Estimates, from a fitted model

For each compound: ML-estimated thermal conductivity [W/(m K)]; ML-estimated enthalpy of formation [eV/atom]; ML-estimated bulk modulus [GPa]; ML-estimated characteristic Debye temperature [kelvins]
HfC0.435Si0.435 | 24.8, -0.91, 180, 390
HfMgN2 | 11.4, -1.69, 190, 570
Rb2AgLaCl6 | 0.461, -2.14, 23, 160
AlFeNi | 25.1, -0.38, 140, 430
CuCl2O6 | 1.92, -0.22, 19, 240
Sc0.98Yb0.02BO3 | 20.5, -3.37, 170, 710
KRe2Se6 | 2.24, -0.49, 27, 150
EuCuTe | 1.92, -1.09, 46, 210
Ba0.9Sr0.1F2 | 3.58, -4.18, 58, 290
AgCo0.25Ti1.75S4 (Fd-3m) | 0.87, -1.11, 90, 290
AgLaTi2O6 | 1.51, -3.00, 150, 460
ZrNiGe | 6.7, -0.84, 160, 440
Cu6Mn3Bi4O18 | 1.75, -1.26, 110, 360
Ho3NbS7 | 0.83, -1.92, 76, 300
RbSe2Cl5 (I4/mcm) | 0.71, -0.89, 12, 140
Ca7La3ErGa6O22 | 2.28, -3.08, 110, 440